Machine-learning estimates, not calculations

Within estimated HSE06, interstitial Cl next to interstitial vanadium in c-silicon is found to have a binding energy (positive if they attract) (Fermi level at mid-gap) of 0.67 eV.